CoGa2Se4 (I-4, no. 82); ML-DFT-r2SCAN; electronic part of the relative permittivity at the r²SCAN level: 7.39
Ba3In2O6 (I4/mmm), (001) surface; ML-r2SCAN+rVV10; IP: 4.32 eV